According to an ML model of a learned potential, Al–Si–Sr–O glass (19.3 at.% Al, 13.1 at.% Si, 6.2 at.% Sr and 61.4 at.% O) has a dens. of 2.9 g/cc.

According to ML-HSE06, Ta3Fe3MoS12O3 in P2/c has a predicted band gap E_g of 0.4 eV.